Q: What does ML-DFT-r2SCAN give for Ba2InZn3 in C2/m?
A: The shear modulus G is 12.3 GPa.

Q: What does an ML model of a dielectric-dependent hybrid + spin-orbit coupling give for a KxAg1−xNbO3 (x = 0.5)/NaTaxSb1−xO3 (x = 0.5) heterostructure on a (001) KTaO3 substrate (remark: this method failed a lab check)?
A: The conduction band discontinuity ΔE_c (positive if higher in NaTa0.5Sb0.5O3) is 1.26 eV.

Q: What does ML-r²SCAN+rVV10 give for amorphous Nb72Si28 oxide (remark: a learned potential made the glass)?
A: The elastic modulus is 61 GPa.

Q: What does ML-r²SCAN with HSE06 band edges give for a substitutional P impurity at the Se site in ordered Mg0.25Zn0.75Se in I-42m (remark: further charges may be stable)?
A: The (0/-) CTL above the VBM is 0.76 eV.

Q: What does ML-DFT-HSE06 give for BaGeS3 in Pnma?
A: The ε_inf is 4.79.

Q: What does ML-r²SCAN+rVV10 give for Bi2Ca3S7 in P-6?
A: The estimated band-gap energy is 1.14 eV.

Q: What does ML-DFT-HSE06 give for MoNaS3Th in P-6m2?
A: The estimated band-gap energy is 0.00 eV.

Task: estimate the ML model of a dielectric-dependent hybrid + spin-orbit coupling result for β-Al0.25In0.25Ga1.5O3/β-Al0.75Ga1.25O3 on β-Al0.25Ga1.75O3(010) (remark: this method failed a lab check).
Answer: valence band discontinuity ΔE_v (positive if higher in β-Al0.25In0.25Ga1.5O3) 0.00 eV